At the ML-DFT-r2SCAN level, glassy lanthanum strontium oxynitride (Sr/(La+Sr) = 0.23, N/(N+O) = 0.37) (remark: a learned potential made the glass) shows a per-atom formation energy of -2.16 eV atom⁻¹.
At the ML-DFT-r2SCAN level, glassy Si₀.₆₂Sr₀.₂₉Al₀.₀₉O₁.₆₇ (remark: a learned potential made the glass) shows a per-atom formation energy of -3.08 eV atom⁻¹.
According to ML-DFT-r2SCAN, amorphous Si58Al28Sc14 oxide (remark: a learned potential made the glass) has a per-atom formation energy of -3.06 eV atom⁻¹.
According to ML-DFT-r2SCAN, amorphous Ge61Al27Sc12 oxynitride with 12% N (remark: a learned potential made the glass) has a per-atom formation energy of -2.31 eV atom⁻¹.